Learned estimates of DFT results for real and hypothetical materials (not calculations).

Within ML-r2SCAN meta-GGA, orthorhombic ScZr2Cu4Ir4 (Immm, #71) is found to have an imaginary dielectric function ε_2 (interband only) at 0.75 eV of 45.6.
TiRhTe5 (Cmcm) was studied in ML-r2SCAN+rVV10, where its imaginary dielectric function ε_2 (interband only) at 0.75 eV equals 24.0.